Learned estimates of DFT results for known or invented materials (not simulated directly).

compound	functional	remark	DC dielectric constant
amorphous Si89Au11 oxide	ML-DFT (r2SCAN)	a learned potential made the glass	4.27